Estimates, from a fitted model

P-3m1 SnO0.21Se1.79 is known to have a room-temperature ML-estimated photoelectric threshold of 6.4 eV. P63/mmc Ta2CoC is known to have a room-temperature ML-estimated Debye characteristic temperature of 430 K.